Surrogate-model predictions for known or invented materials (not simulated directly):

- B7BiNb8O32 (space group C2): ML-DFT-HSE06 estimated band gap 3.97 eV
- Ba3As2S8 (space group P2_1/c): an ML model of an optimally tuned hybrid with spin-orbit coupling estimated band gap 3.29 eV
- SnTi4Np2Se14 (space group R-3m): ML-DFT-HSE06 estimated band gap 0.00 eV
- C16H14ClNO (space group P21): ML-DFT-HSE06 estimated band gap 3.97 eV
- WMg2CaN4 (space group I-42m): ML-DFT-HSE06 estimated band gap 3.94 eV
- SnSr2S4 (space group P2_1/m): ML-DFT-HSE06 estimated band gap 2.89 eV
- K2Na2Be3S5 (space group I-4): ML-DFT-HSE06 estimated band gap 4.51 eV
- TaPt3Se2S2 (space group Cmm2): ML-DD-r2SCANH with spin-orbit coupling estimated band gap 0.65 eV
- LiAlInAgS4 (space group P-1): ML-HSE06+D3 estimated band gap 3.00 eV
- GaMgLaTe4 (space group Ama2): ML-DD-r2SCANH with spin-orbit coupling estimated band gap 1.50 eV
- Np2Ni3Ba5O15 (space group C2/m): ML-DFT-HSE06 estimated band gap 2.17 eV
- In24MoAs7Te24 (space group Cm): ML-DFT-HSE06 estimated band gap 0.63 eV